Values estimated by a neural network for possibly hypothetical materials (not simulated directly).

## LaTaS2O6 (space group P21/c)
ML-DFT (r2SCAN) results
rigidity modulus: 32.7 GPa

## GaAs0.5625Sb0.4375/In0.5Ga0.5As0.5Sb0.5 on GaSb(001)
ML-HSE06+SOC results
remark: this method failed a lab check
conduction-band edge of In0.5Ga0.5As0.5Sb0.5 above that of GaAs0.5625Sb0.4375: -0.01 eV

## TaB on Ge(111)
ML-DFT (r2SCAN) results
interfacial energy γ: 1.90 J/m²

## mercury cadmium sulfide Hg2CdS3 (space group Cmc21, #36), (100) face, from the bulk band edges
ML-DFT (r2SCAN) results
valence band maximum below the vacuum level: 5.79 eV